Machine-learning estimates, not calculations

Crystal, Method, Remark, Interfacial work of separation [J m-2]
Pnma SrNbO₃(100)/F-43m NbFeSb(110), ML-r²SCAN+rVV10, this method failed a lab check: work of separation, 2.46
TiAl(101)–zircon-structured HfSiO₄(101) interface, ML-r²SCAN+rVV10, this method failed a lab check: a work of adhesion's change between two substrates, 1.76